Estimates for ideal, clean interfaces

We ran surrogate r2SCAN+rVV10 on a tetragonal Ta3B2(110)/orthorhombic BiF3(010) junction (remark: this method failed a lab check: work of separation) and found that its work of separation is 1.96 J/m2.

We ran surrogate r2SCAN+rVV10 on Re(0001) deposited on N-ended tungsten carbide-type TaN(10−12) (remark: this method has passed no lab check, and failed one on pairs that react) and found that its work of separation is 3.14 J/m2.